# Learned estimates of DFT results for known or invented materials (not simulated directly)

Ru2AgGe (C2/c) was studied in ML-r2SCAN, where its Drude plasma frequency equals 3.68 eV.
RuAl2Sn4 (No. 51) was studied in ML-r2SCAN, where its Drude plasma frequency equals 3.60 eV.